- SiGe (Ge content 28.125%)/SiGe (Ge content 3.125%) heterojunction, pseudomorphic on Si0.75Ge0.25(001): ML-HSE06+SOC (remark: this method failed a lab check) CBO (Si0.96875Ge0.03125 relative to Si0.71875Ge0.28125) -0.2 eV
- Hg0.125Zn0.875S0.25Te0.75/InAlP (In content 81.25%) heterojunction, pseudomorphic on In0.375Al0.625As(001): ML-HSE06+SOC (remark: this method failed a lab check) CBO (In0.8125Al0.1875P relative to Hg0.125Zn0.875S0.25Te0.75) -0.2 eV
- In0.75Ga0.25As0.5Sb0.5/Al0.5625Ga0.4375As0.4375Sb0.5625 on GaSb(001): ML-HSE06+SOC (remark: this method failed a lab check) CBO (Al0.5625Ga0.4375As0.4375Sb0.5625 relative to In0.75Ga0.25As0.5Sb0.5) 0.8 eV
- InGaN (In content 6.25%)/GaN heterojunction, pseudomorphic on GaN(0001): ML-HSE06+SOC (remark: this method failed a lab check) CBO (GaN relative to In0.0625Ga0.9375N) 0.2 eV
- MgSTe (Te content 68.75%)/ZnMgTe (Zn content 68.75%) heterojunction, pseudomorphic on GaSb(001): ML-HSE06+SOC (remark: this method failed a lab check) CBO (Zn0.6875Mg0.3125Te relative to MgS0.3125Te0.6875) 0.1 eV
- InP0.0625Sb0.9375/Cd0.6875Mg0.3125Te on CdTe(001): ML-HSE06+SOC (remark: this method failed a lab check) CBO (Cd0.6875Mg0.3125Te relative to InP0.0625Sb0.9375) 0.8 eV
- InAlAs (In content 43.75%)/In0.25Al0.5625Ga0.1875Sb heterojunction, pseudomorphic on InP(001): ML-HSE06+SOC (remark: this method failed a lab check) CBO (In0.25Al0.5625Ga0.1875Sb relative to In0.4375Al0.5625As) 0.3 eV
- Ge/SiGe (Ge content 87.5%) heterojunction, pseudomorphic on GaAs(001): ML-HSE06+SOC (remark: this method failed a lab check) CBO (Si0.125Ge0.875 relative to Ge) 0.0 eV
- Zn0.4375Cd0.5625Se/Cd0.3125Mg0.6875Se0.875Te0.125 on Zn0.4375Mg0.5625Se(001): ML-HSE06+SOC (remark: this method failed a lab check) CBO (Cd0.3125Mg0.6875Se0.875Te0.125 relative to Zn0.4375Cd0.5625Se) 0.5 eV
- Si0.125Ge0.75Sn0.125/SiGe (Ge content 81.25%) heterojunction, pseudomorphic on Ge(110): ML-HSE06+SOC (remark: this method failed a lab check) CBO (Si0.1875Ge0.8125 relative to Si0.125Ge0.75Sn0.125) 0.1 eV
- Mg0.375Cd0.125Zn0.5O/InGaN (In content 18.75%) heterojunction, pseudomorphic on In0.125Ga0.875N(0001): ML-HSE06+SOC (remark: this method failed a lab check) CBO (In0.1875Ga0.8125N relative to Mg0.375Cd0.125Zn0.5O) -0.4 eV
- In0.625Ga0.375As0.8125P0.1875/InAs heterojunction, pseudomorphic on InAs0.8125Sb0.1875(001): ML-HSE06+SOC (remark: this method failed a lab check) CBO (InAs relative to In0.625Ga0.375As0.8125P0.1875) -0.1 eV
- GaAsSb (Sb content 31.25%)/In0.125Ga0.875As0.5625P0.4375 heterojunction, pseudomorphic on GaP0.5625Sb0.4375(001): ML-HSE06+SOC (remark: this method failed a lab check) CBO (In0.125Ga0.875As0.5625P0.4375 relative to GaAs0.6875Sb0.3125) 0.0 eV
- InGaAs (In content 31.25%)/CdMgS (Cd content 18.75%) heterojunction, pseudomorphic on GaAs(001): ML-HSE06+SOC (remark: this method failed a lab check) CBO (Cd0.1875Mg0.8125S relative to In0.3125Ga0.6875As) 0.6 eV
- In0.625Al0.375As0.75P0.25/InAsSb (Sb content 12.5%) heterojunction, pseudomorphic on GaSb(110): ML-HSE06+SOC (remark: this method failed a lab check) CBO (InAs0.875Sb0.125 relative to In0.625Al0.375As0.75P0.25) -0.3 eV
- Al0.25Ga0.75As/Ge on GaAs(001): ML-HSE06+SOC (remark: this method failed a lab check) CBO (Ge relative to Al0.25Ga0.75As) -0.2 eV